The following values are all machine-learning estimates of the named functional's results, rather than calculations or measurements. Some random noise has been added.

For reference, the ML-r2SCAN best-site segregation energy for PdSi on Si(110) with the C interstitial at the interface (remark: an idealized interface) is -1.8 eV.
For the work of separation (relaxed separated slabs minus the joined interface, per unit area, with the impurity on its preferred side) for RuAl(110) in contact with W-ended tungsten carbide-type WC(0001) across an interface containing H at an areal density of 8.9 nm^-2 (remark: this method has passed no lab check, and failed one on pairs that react), the ML-r2SCAN+rVV10 value is 3.50 J/m².
The ML-r2SCAN+rVV10 prediction for the film-substrate work of separation (including relaxation, with the impurity remaining on the surface where it is more stable) of TiN(001) in contact with TiB(210) (FeB structure) across an interface containing a sheet density of 6.4e14 C atoms per cm² (remark: this method has passed no lab check, and failed one on pairs that react) is about 1.6 J/m².
The ML-HSE06 value of the vacancy-dopant cluster binding energy (amount by which the neutral cluster lies below all its isolated neutral parts) for a monovacancy with two Ga and one In substituted in its first shell in germanium is 2.3 eV.
At the ML-HSE06 level, the defect binding energy (pair and separate parts all uncharged, positive means bound) for CdTe with Mg at a site normally held by Cd sitting right next to the Ag-on-Cd substitution is 0.4 eV.
The predicted relaxed work of separation for Cu(111) in contact with Ti-ended Mn5Si3-type Ti5Si3(10-11) across an interface containing N at 5.7 atoms per nm² (remark: this method has passed no lab check, and failed one on pairs that react), using ML-r2SCAN+rVV10, is 2.1 J/m2.
Within ML-r2SCAN, the best-site segregation energy (interface minus semiconductor interior) for a substitutional Zn atom at the Rh2Ge/SiGe(001) interface (remark: an idealized interface) comes to -1.4 eV.
The ML-HSE06 prediction for the pair binding energy of the nearest-neighbour configuration of substitutional N and the Cl interstitial in diamond (remark: all defects neutral) is 6.8 eV.
Our ML-r2SCAN estimate of the work of adhesion (energy per area to part the interface into relaxed surfaces, leaving the impurity where the energy is lower) for an interface holding 8.4e14 atoms/cm² of F between Sb(0001) and Mo-ended Mo3Si(001) (A15 structure) (remark: not checked against measurements) is 0.10 J/m².
Property: pair binding energy; system: one vanadium atom in an interstitial position paired with interstitial W at nearest-neighbour distance in Si (Fd-3m) (remark: all defects neutral); ML-HSE06 value: 0.9 eV.
Modelling the nearest-neighbour configuration of C occupying one Si site and one Pd atom in an interstitial position in SiGe, ordered as zinc blende (the real alloy is random) with ML-HSE06, one finds that the binding energy (drop in energy from two distant neutral defects to one neutral pair) is 0.1 eV.
With exchange and correlation described by ML-HSE06, the binding energy (drop in energy from two distant neutral defects to one neutral pair) for a complex of the Zn_Be substitutional defect and one Si atom in place of a host O atom at nearest-neighbour separation in BeO is 0.2 eV.
The predicted association energy (energy released on pairing, with all species neutral) for crystalline InGaZnO4, with Ga and Zn ordered in rows containing one Zr atom in place of a host In atom and a vacancy on the Zn sublattice as nearest neighbours, using ML-HSE06, is 2.84 eV.
ML-HSE06 puts the pair binding energy (neutral charge states, negative if unbound) for 3C-SiC containing In on the Si sublattice and one F atom in place of a host C atom as nearest neighbours at 3.2 eV.
Within ML-HSE06, the neutral-pair binding energy for a complex of the Co_Ge substitutional defect and the Pt interstitial at nearest-neighbour separation in Ge comes to about 1.84 eV.
The ML-HSE06 result for the total neutral-cluster binding energy of the In2BV cluster in silicon is 4.3 eV.
The neutral-pair binding energy for the 1NN complex of the Ga_Al substitutional defect with a single Hf interstitial in θ-Al2O3, according to ML-HSE06, is 3.2 eV.
